Output of a DFT surrogate for materials that may not exist (not calculations):

We ran ML-r²SCAN on CuScSiS4 (space group I-4) and found that its total (electronic + ionic) dielectric constant is 9.2.
We ran ML-r2SCAN+U+rVV10 and HSE06 on Cr<sub>2</sub>Ga<sub>2</sub>FeCu<sub>3</sub>BO<sub>12</sub> (space group P-1, No. 2) and found that its total (electronic + ionic) dielectric constant is 12.2.
We ran ML-r2SCAN and r2SCAN+rVV10 on Sr4Se3O (space group R-3m) and found that its total (electronic + ionic) dielectric constant is 11.8.
We ran ML-r²SCAN on Cu2MgTiTe4 (space group I-42m) and found that its total (electronic + ionic) dielectric constant is 13.8.